Estimated by a model fitted to DFT

P-3m1 Ag2F(10-10) on P42/mnm MoO2(101) | surrogate r2SCAN+rVV10 | work of separation: 1.73 J/m²
hexagonal Tb (10-10)/TiO2 (101) (I41/amd) junction | surrogate r2SCAN+rVV10 (remark: this method failed a lab check: work of separation) | work of separation: 2.64 J/m²
rhombohedral Bi3Se4 (0001)/trigonal SrMg2As2 (0001) junction | surrogate r2SCAN+rVV10 (remark: this method failed a lab check: work of separation) | work of separation: 0.59 J/m²
hexagonal Os (10-11)/monoclinic SrGa4O7 (100) junction | surrogate r2SCAN+rVV10 (remark: this method failed a lab check: work of separation) | work of separation: 2.67 J/m²